AlAg3La2 in Fmmm / ML-r2SCAN meta-GGA / elastic tensor component C33 80 GPa
Ga6Cu5 in Cmmm / ML-r2SCAN meta-GGA / elastic tensor component C33 155 GPa
MnCaGe2O7 in C2 / ML-r2SCAN+U / elastic tensor component C33 236 GPa
CoHf6Ge2 in P-62m / ML-r2SCAN meta-GGA / elastic tensor component C33 188 GPa
SnMnAg2Se4 in Pmn2_1 / ML-r2SCAN+rVV10 / elastic tensor component C33 72 GPa
WGa2Al2Ta in Cmcm / ML-r2SCAN meta-GGA / elastic tensor component C33 306 GPa
Y18Tc3C3O17F6 in C2/m / ML-r2SCAN meta-GGA / elastic tensor component C33 183 GPa
Mn2Ca2C2N in C2/m / ML-r2SCAN meta-GGA / elastic tensor component C33 174 GPa
Y8ZnSe3S4 in R-3m / ML-r2SCAN meta-GGA / elastic tensor component C33 124 GPa
Rh21Sn5Ga6Mg4Ca in P1 / ML-r2SCAN meta-GGA / elastic tensor component C33 254 GPa
Ba2SrSi3Mo3O18 in P4mm / ML-r2SCAN meta-GGA / elastic tensor component C33 80 GPa
SrCuGaSe3 in P21/m / ML-r2SCAN+rVV10 / elastic tensor component C33 91 GPa